Read every value below as a machine-learned estimate of what the stated method would give, not as a calculation or measurement. Some random noise has been added.

The binding energy (positive if they attract) (between neutral defects) for a defect pair of a Fe interstitial defect and Ta at a substitutional site in α-germanium, according to ML-predicted HSE06, is 2.1 eV.
The table lists the ML-predicted HSE06 pairing energy (energy cost of separating the pair) for neutral pair from neutral constituents for interstitial Ti next to interstitial vanadium in diamond cubic Si (Fd-3m) as 0.9 eV.
The entry for a nearest-neighbor Ru(Si)–Zn(Ge) pair in zinc blende SiGe (ordered arrangement of the alloy atoms) records the ML-predicted HSE06 pair binding energy (> 0 is attractive) for neutral defects as 0.8 eV.
At the ML-predicted HSE06 level, the association energy for neutral defects (positive = bound) for the C–Ta complex (CGe–TaGe) in germanium is 1.4 eV.
Turning to the vacancy-dopant cluster As3NV in diamond-cubic Ge (Fd-3m), the ML-predicted HSE06 full dissociation energy (cost of separating the cluster into a vacancy and individual dopants, all neutral) amounts to 6.53 eV.
The attachment energy (one extra neutral interstitial joining a neutral cluster, positive if bound) that ML-predicted HSE06 assigns to Si-I containing a single oxygen interstitial attached to the As2V complex is about 2.83 eV.
Next is gold in an interstitial position paired with carbon in an interstitial position in diamond-cubic germanium (Fd-3m, no. 227), where ML-predicted HSE06 puts the pairing energy for neutral defects (positive if bound) at about 1.53 eV.
Checked the ML-predicted HSE06 binding energy (positive if they attract) (between neutral defects) for Y on Ge's site next to Zr on Ge's site in zinc-blende SiGe (F-43m, an ordered alloy) and got 1.1 eV.
In the case of the Bi4V cluster in Si, the total neutral-cluster binding energy from ML-predicted HSE06 is 7.0 eV.
According to ML-predicted HSE06, the binding energy of the complex for neutral defects (positive = bound) for Pd on Si's site next to Ta on Si's site in diamond cubic Si (Fd-3m) equals 1.9 eV.
System: Si-site Cd next to Ge-site F in zincblende Si0.5Ge0.5 (F-43m, No. 216, an ordered alloy); functional: ML-predicted HSE06; pair binding energy (neutral defects, > 0 is attractive): 2.17 eV.
The ML-predicted HSE06 number for the complex binding energy (energy cost of separating the pair) for neutral defects of a phosphorus substitutional on germanium next to a hydrogen substitutional on silicon in zinc-blende Si0.5Ge0.5 (No. 216, ordered mixed crystal) is 1.73 eV.
